Surrogate-model predictions

Task: estimate the ML-estimated r2SCAN+rVV10 result for a film of LiTl (110) on ScPd3 (110).
Answer: work of separation per unit area 2.65 J/m2

Task: estimate the ML-estimated r2SCAN+rVV10 result for C2/m MnPS3(001) on P2/c InNbO4(110).
Answer: work of separation per unit area 0.3 J/m2

Q: What does ML-estimated r2SCAN+rVV10 give for Pn-3m SiC2N4(110) on C2/m MgV2O6(001)?
A: The work of separation per unit area is 0.34 J/m2.

Task: estimate the ML-estimated r2SCAN+rVV10 result for a film of Pd (100) on Hf3Si2 (111).
Answer: work of separation per unit area 4.95 J/m2

Q: What does ML-estimated r2SCAN+rVV10 give for a film of Zn (0001) on Nb3S4 (10-10)?
A: The work of separation per unit area is 1.42 J/m2.

Q: What does ML-estimated r2SCAN+rVV10 give for Fm-3m GeTe(111) on P-3m1 CaMg2As2(0001)?
A: The work of separation per unit area is 0.74 J/m2.

Q: What does ML-estimated r2SCAN+rVV10 give for a film of Zn (10-10) on BeO (0001)A (remark: this method failed a lab check: work of separation)?
A: The work of separation per unit area is 0.91 J/m2.

Q: What does ML-estimated r2SCAN+rVV10 give for a film of CsCl (100) on MgO (100)?
A: The work of separation per unit area is 0.33 J/m2.

Q: What does ML-estimated r2SCAN+rVV10 give for Pm-3m RuAl(100) on I4/mmm Pt2Si(100)?
A: The work of separation per unit area is 4.16 J/m2.

Q: What does ML-estimated r2SCAN+rVV10 give for a film of Ag2F (01-11) on ZnSe (110) (remark: this method failed a lab check: work of separation)?
A: The work of separation per unit area is 0.76 J/m2.

Q: What does ML-estimated r2SCAN+rVV10 give for Fm-3m Cu(111) on P3221 CaIr2P2(0001) (remark: this method failed a lab check: work of separation)?
A: The work of separation per unit area is 2.39 J/m2.

Task: estimate the ML-estimated r2SCAN+rVV10 result for HfN (001) with a Ce (001) overlayer (remark: this method has passed no lab check, and failed one on pairs that react).
Answer: interface separation energy 2.4 J/m2

Task: estimate the ML-estimated r2SCAN+rVV10 result for a film of Co2FeAl (100) on K2PdCl4 (111) (remark: this method failed a lab check: work of separation).
Answer: work of separation per unit area 1.42 J/m2

Q: What does ML-estimated r2SCAN+rVV10 give for a film of Th (100) on TaN (10-11) [P-6m2]?
A: The work of separation per unit area is 3.1 J/m2.

Task: estimate the ML-estimated r2SCAN+rVV10 result for Fm-3m Pb(111) on Im-3m Na(110).
Answer: work of separation per unit area 0.8 J/m2

Task: estimate the ML-estimated r2SCAN+rVV10 result for a film of Fe (110) on BaSnO3 (110) (remark: this method failed a lab check: work of separation).
Answer: work of separation per unit area 2.63 J/m2

Task: estimate the ML-estimated r2SCAN+rVV10 result for a film of LaBi (100) on LiGa (110).
Answer: work of separation per unit area 0.9 J/m2

Task: estimate the ML-estimated r2SCAN+rVV10 result for a film of TbHg (110) on V6C5 (0001).
Answer: work of separation per unit area 3.38 J/m2

Q: What does ML-estimated r2SCAN+rVV10 give for P42/mnm MgF2(110) on F-43m YNiSb(100)?
A: The work of separation per unit area is 0.75 J/m2.

Q: What does ML-estimated r2SCAN+rVV10 give for a film of CoGa (110) on CaZn2As2 (0001) (remark: this method failed a lab check: work of separation)?
A: The work of separation per unit area is 1.4 J/m2.

Q: What does ML-estimated r2SCAN+rVV10 give for a film of Mo (110) on Ti6O (0001)?
A: The work of separation per unit area is 5.58 J/m2.

Task: estimate the ML-estimated r2SCAN+rVV10 result for a film of CrB (021) on MgWO4 (010) (remark: this method failed a lab check: work of separation).
Answer: work of separation per unit area 1.82 J/m2

Q: What does ML-estimated r2SCAN+rVV10 give for LiF (110) with a NiAl (110) overlayer (remark: this method failed a lab check: a work of adhesion's change between two substrates)?
A: The interface separation energy is 0.66 J/m2.

Task: estimate the ML-estimated r2SCAN+rVV10 result for a film of Ir (100) on Pt3Si (10-1).
Answer: work of separation per unit area 4.26 J/m2

Q: What does ML-estimated r2SCAN+rVV10 give for P4/mbm Hf3Si2(100) on Fm-3m NbN(100)?
A: The work of separation per unit area is 2.92 J/m2.

Task: estimate the ML-estimated r2SCAN+rVV10 result for a film of LaRh2 (111) on Pd2Si (11-21).
Answer: work of separation per unit area 3.07 J/m2

Q: What does ML-estimated r2SCAN+rVV10 give for Sb(0001) on NbB(010) (CrB structure) (remark: this method has passed no lab check, and failed one on pairs that react)?
A: The interface separation energy is 2.14 J/m2.

Q: What does ML-estimated r2SCAN+rVV10 give for a film of Ag (111) on ScB12 (111)?
A: The work of separation per unit area is 2.42 J/m2.

Task: estimate the ML-estimated r2SCAN+rVV10 result for a film of LaNi2 (111) on CsO (010) (remark: this method failed a lab check: work of separation).
Answer: work of separation per unit area 0.88 J/m2

Q: What does ML-estimated r2SCAN+rVV10 give for a film of orthorhombic CaSnO3 (010) on SrTiO3 (100)?
A: The work of separation per unit area is 3 J/m2.

Q: What does ML-estimated r2SCAN+rVV10 give for P-43m Cu3TaS4(110) on Pnma LaFeO3(100)?
A: The work of separation per unit area is 1.12 J/m2.

Task: estimate the ML-estimated r2SCAN+rVV10 result for Cu3Au(111) on LaInO3(100) (orthorhombic perovskite structure) (remark: this method failed a lab check: a work of adhesion's change between two substrates).
Answer: interface separation energy 1.26 J/m2